{"formula": "Al2Si2As2H13", "sg": "P2_1/m", "xc": "ML-r2SCAN", "mean electron mass [m_e]": 0.94}
{"formula": "Ba6Sr4V6O25", "sg": "P3", "xc": "ML-r2SCAN", "mean electron mass [m_e]": 18.9}
{"formula": "Ba2SrC6O6N6", "sg": "R-3", "xc": "ML-r2SCAN", "mean electron mass [m_e]": 3.3}
{"formula": "Na2SrCdSb2", "sg": "Pmc2_1", "xc": "ML-r²SCAN+rVV10", "mean electron mass [m_e]": 0.117}